monolayer MoSe2 on Hf(10-10) by ML-r2SCAN+rVV10 with HSE06 band edges (remark: this method failed a lab check) -> barrier height Φ_Bn 0.87 eV
1L-SnSe2/Hg(100) interface by ML-r2SCAN+rVV10 with HSE06 band edges (remark: this method failed a lab check) -> barrier height Φ_Bn 0.04 eV
1L-WS2/NbS2 interface by ML-r2SCAN+rVV10 with HSE06 band edges (remark: this method failed a lab check) -> barrier height Φ_Bn 1.98 eV
1L-SnO/NiAl(110) interface by ML-r2SCAN+rVV10 with HSE06 band edges (remark: this method failed a lab check) -> barrier height Φ_Bn 1.41 eV
1L-WSi2N4/Td-WTe2 interface by ML-r2SCAN+rVV10 with HSE06 band edges (remark: this method failed a lab check) -> barrier height Φ_Bn 1.58 eV
1L-BiOI/Cu3Au(111) interface by ML-r2SCAN+rVV10 with HSE06 band edges (remark: this method failed a lab check) -> barrier height Φ_Bn -0.45 eV
1L-ZrNCl/VSe2 interface by ML-r2SCAN+rVV10 with HSE06 band edges (remark: this method failed a lab check) -> barrier height Φ_Bn 0.60 eV
1L-SnSe/Ta(110) interface by ML-r2SCAN+rVV10 with HSE06 band edges (remark: this method failed a lab check) -> barrier height Φ_Bn 0.81 eV
1L-h-BN/NbC(100) interface by ML-r2SCAN+rVV10 with HSE06 band edges (remark: this method failed a lab check) -> barrier height Φ_Bn 2.13 eV
1L-MoSi2N4/PdBi2 interface by ML-r2SCAN+rVV10 with HSE06 band edges (remark: this method failed a lab check) -> barrier height Φ_Bn 0.16 eV
1L-SnSe/Nb(110) interface by ML-r2SCAN+rVV10 with HSE06 band edges (remark: this method failed a lab check) -> barrier height Φ_Bn 0.73 eV
1L-α-In2Se3 (tetrahedral In down)/Ti(0001) interface by ML-r2SCAN+rVV10 with HSE06 band edges (remark: this method failed a lab check) -> barrier height Φ_Bn 0.63 eV
1L-MoTe2/NiSi2(111) interface by ML-r2SCAN+rVV10 with HSE06 band edges (remark: this method failed a lab check) -> barrier height Φ_Bn 0.61 eV
1L-InSe/Rh(110) interface by ML-r2SCAN+rVV10 with HSE06 band edges (remark: this method failed a lab check) -> barrier height Φ_Bn 0.70 eV
1L-SnSe/Os(0001) interface by ML-r2SCAN+rVV10 with HSE06 band edges (remark: this method failed a lab check) -> barrier height Φ_Bn 0.72 eV
monolayer PtS2 on Zn(0001) by ML-r2SCAN+rVV10 with HSE06 band edges (remark: this method failed a lab check) -> barrier height Φ_Bn 0.66 eV
monolayer PtSe2 on TaSe2 by ML-r2SCAN+rVV10 with HSE06 band edges (remark: this method failed a lab check) -> barrier height Φ_Bn 1.29 eV
1L-MoSSe (S side down)/Ni(111) interface by ML-r2SCAN+rVV10 with HSE06 band edges (remark: this method failed a lab check) -> barrier height Φ_Bn 0.66 eV
1L-ZrS3/VTe2 interface by ML-r2SCAN+rVV10 with HSE06 band edges (remark: this method failed a lab check) -> barrier height Φ_Bn 0.27 eV
1L-GaS/PdBi2 interface by ML-r2SCAN+rVV10 with HSE06 band edges (remark: this method failed a lab check) -> barrier height Φ_Bn 0.38 eV
monolayer WS2 on Td-MoTe2 by ML-r2SCAN+rVV10 with HSE06 band edges (remark: this method failed a lab check) -> barrier height Φ_Bn 0.95 eV
1L-SnS2/Nb(110) interface by ML-r2SCAN+rVV10 with HSE06 band edges (remark: this method failed a lab check) -> barrier height Φ_Bn 1.06 eV
1L-GaTe/AuAl2(111) interface by ML-r2SCAN+rVV10 with HSE06 band edges (remark: this method failed a lab check) -> barrier height Φ_Bn 0.56 eV
1L-MoSSe (Se side down)/Pb(111) interface by ML-r2SCAN+rVV10 with HSE06 band edges (remark: this method failed a lab check) -> barrier height Φ_Bn 0.60 eV
1L-BiOI/Sb(01-12) interface by ML-r2SCAN+rVV10 with HSE06 band edges (remark: this method failed a lab check) -> barrier height Φ_Bn -0.31 eV
1L-WSe2/Au(111) interface by ML-r2SCAN+rVV10 with HSE06 band edges (remark: this method failed a lab check) -> barrier height Φ_Bn 0.93 eV
1L-ZrS3/Ca2N interface by ML-r2SCAN+rVV10 with HSE06 band edges (remark: this method failed a lab check) -> barrier height Φ_Bn 0.19 eV
monolayer GaSe on Sn(101) by ML-r2SCAN+rVV10 with HSE06 band edges (remark: this method failed a lab check) -> barrier height Φ_Bn 0.83 eV
monolayer Sb2Te3 on V(110) by ML-r2SCAN+rVV10 with HSE06 band edges (remark: this method failed a lab check) -> barrier height Φ_Bn -0.18 eV
monolayer SnS2 on Pb(100) by ML-r2SCAN+rVV10 with HSE06 band edges (remark: this method failed a lab check) -> barrier height Φ_Bn 0.18 eV
monolayer GaSe on Fe(100) by ML-r2SCAN+rVV10 with HSE06 band edges (remark: this method failed a lab check) -> barrier height Φ_Bn 0.99 eV
1L-SnSe2/TiTe2 interface by ML-r2SCAN+rVV10 with HSE06 band edges (remark: this method failed a lab check) -> barrier height Φ_Bn 0.21 eV